Formula; Space group; Functional; Result
monoclinic Ag1 Au1 Ca1 S4 Sn1; No. 5; ML-hybrid DFT (HSE06); high-frequency dielectric constant ε_∞ 5.76
triclinic O32 Se7 Te8 W1; No. 1; ML-DFT (r2SCAN); high-frequency dielectric constant ε_∞ 4.29
Nb12Tc7AsO57; R-3; ML-r²SCANh; high-frequency dielectric constant ε_∞ 4.86
rhombohedral As6 Cd2 O18 Sr1; No. 166; ML-DFT (r2SCAN); high-frequency dielectric constant ε_∞ 3.61
orthorhombic N6 W1 Zr3; No. 45; ML-DFT (r2SCAN); optical dielectric constant calculated with r2SCAN 9.0
tetragonal Al1 Hg2 Li1 S4; No. 82; ML-hybrid DFT (HSE06); high-frequency dielectric constant ε_∞ 5.48
monoclinic O3 S1; No. 14; ML-r²SCAN and r²SCAN+rVV10; high-frequency dielectric constant ε_∞ 2.41
monoclinic O9 Sc1 V3; No. 15; ML-DFT (r2SCAN); high-frequency dielectric constant ε_∞ 3.76
rhombohedral Cu2 La6 O16 Pu1 Si1; No. 160; ML-hybrid DFT (HSE06); high-frequency dielectric constant ε_∞ 4.64
triclinic Ca1 F7 P1; No. 2; ML-hybrid DFT (HSE06); high-frequency dielectric constant ε_∞ 1.94
SmScS3; Cmcm; ML-DFT (r2SCAN); optical dielectric constant calculated with r2SCAN 7.49
tetragonal Ba1 Li2 Te2; No. 111; ML-DFT (r2SCAN); optical dielectric constant calculated with r2SCAN 5.26
trigonal Al6 Li2 Na2 O12 Te1; No. 143; ML-DFT (r2SCAN); high-frequency dielectric constant ε_∞ 3.07
tetragonal Be3 Mn2 Se10 Si1 Tl3; No. 104; ML-hybrid DFT (HSE06); high-frequency dielectric constant ε_∞ 6.65
Zr2Ag2Se4S; P1; ML-HSE06, on the structure from r²SCAN+rVV10; ion-clamped dielectric constant from the HSE06 hybrid functional 9.5
ZnSc2S4; Fd-3m; ML-DFT (r2SCAN); high-frequency dielectric constant ε_∞ 6.77